Properties predicted by machine learning for possibly hypothetical materials

- triclinic C7H11NNiO8(11-2) slab in P-1, from the bulk band edges: ML-HSE06 hybrid DFT ionization potential 6.93 eV
- MgTi2O5 in Cmcm, interstitial H: ML-HSE06 hybrid DFT (remark: further charges may be stable) transition level above valence band (+1/0) 3.94 eV
- monolayer HfSe2 on Au(110): ML-r²SCAN+rVV10 unrelaxed work of separation 0.74 J/m²
- Pt3Sn(111)/Si-terminated A15-structured Mo3Si(110): ML-r²SCAN+rVV10 (remark: this method failed a lab check) work of separation 3.40 J/m²
- anti-ThCr2Si2-type Gd2BiO2: ML-r2SCAN meta-GGA predicted band gap 0.00 eV
- silicon scandium oxynitride glass (Si0.87Sc0.13O1.555N0.253): ML-r2SCAN meta-GGA (remark: a learned potential made the glass) formation energy -2.69 eV/atom
- PtGe(001) on monoclinic ZrO2(110): ML-r²SCAN+rVV10 with HSE06 band edges (remark: this method failed a lab check) electron barrier 1.61 eV
- rhombohedral Na3NSeO3 in R3c, substitutional strontium on the sodium site: ML-r²SCAN with HSE06 band edges (remark: further charges may be stable) transition level above valence band (+1/0) 3.70 eV
- tetragonal CaSr2Hf2O7 in I4/mmm: ML-r2SCAN meta-GGA bulk modulus 147 GPa
- C2/c GdNbO4(010) on Fm-3m NiO(100): ML-r²SCAN+rVV10 with HSE06 band edges (remark: 4f levels left out) valence offset (film less substrate) -2.02 eV
- BaMgCl2F2 in P-4n2, (102) surface: ML-r2SCAN meta-GGA surface energy 0.41 J/m2
- 1L ZrNCl in contact with WSi2(110): ML-r²SCAN+rVV10 with HSE06 band edges (remark: this method failed a lab check) electron barrier 0.14 eV
- triclinic Al2Ga2NiAs2PtSe4 in P1: ML-r2SCAN meta-GGA electronic permittivity by r2SCAN 13.3
- hexagonal Sr7Nb24Al4CoSn3 in P-6m2: ML-r2SCAN meta-GGA plasma frequency 2.17 eV
- hexagonal Mo2GeSi in P-6m2: ML-r2SCAN meta-GGA bulk modulus 203 GPa
- ZnCdSe (Zn fraction 0.4375)–GaPSb (Sb fraction 0.625) heterointerface grown on InP(001): ML-HSE06 + SOC (remark: this method failed a lab check) electron barrier from the first layer into the second 0.51 eV
- Mn3PO2F2 in Pmn21, (110) surface: ML-r2SCAN meta-GGA surface energy 0.48 J/m2
- GaPSb (Sb fraction 0.4375)–Si heterointerface grown on InAs(001): ML-HSE06 + SOC (remark: this method failed a lab check) hole barrier from the first layer into the second 0.13 eV
- SrVO3/In2AsP(110) interface: ML-r2SCAN meta-GGA interface energy 0.03 J/m²
- 1L MoSi2N4 in contact with Bi(0001): ML-r²SCAN+rVV10 unrelaxed work of separation 0.24 J/m²
- amorphous Y68Ge18La14 oxide: ML-r2SCAN meta-GGA (remark: a learned potential made the glass) static dielectric constant 17.7
- IrC in Pm-3n: ML-HSE06 hybrid DFT predicted band gap 0.00 eV
- monoclinic CsMgNbS4(001) slab in P21/m: ML-r2SCAN meta-GGA ionization potential 4.60 eV
- monoclinic Ac3NdZn3CdAg4Te12 in C2/m: ML-r2SCAN meta-GGA bulk modulus 42.8 GPa